Estimates from a network trained on simulations.

ML-r²SCAN predicts that LiSeH [Ama2] has an isotope-pure κph at T = 300 K, averaged over directions (BTE, r2SCAN) of 2.8 W/m·K. ML-r²SCAN gives Mg3Al2Ge3P8 [P-4] (temperature: 300) an isotope-pure κph at T = 300 K, averaged over directions (BTE, r2SCAN) of 24 W/m·K. ML-r²SCAN gives CsAsSe₃ [P4₂/m] an isotope-pure κph at T = 300 K, averaged over directions (BTE, r2SCAN) of 0.4 W/m·K. ML-r2SCAN+rVV10 gives Ca₂YGaS₅ [C2] (T = 300 K) a lattice contribution to thermal conductivity in the isotopically pure limit of 1.5 W/m·K. ML-r²SCAN gives Ba₂RaTeO₆ [Fm3̄m] an isotope-pure κph at T = 300 K, averaged over directions (BTE, r2SCAN) of 1.3 W/m·K. ML-r²SCAN gives Sr₃LaRhSe₆ [Pm] (T = 300 K) a lattice contribution to thermal conductivity in the isotopically pure limit of 1.2 W/m·K. ML-r²SCAN predicts that K₃HTe [P6₃/mmc] has an isotope-pure κph at T = 300 K, averaged over directions (BTE, r2SCAN) of 1.0 W/m·K. ML-r2SCAN+rVV10 gives ordered CdTe₀.₅Se₀.₅ [R3m] (T = 300 K) a lattice contribution to thermal conductivity in the isotopically pure limit of 4 W/m·K.